Surrogate-model predictions

Compound, Case, Theory, Binding energy in the neutral charge state [eV]
α-Al2O3, Fe in place of one Al atom paired with N substituting for O, ML-HSE06, 0.58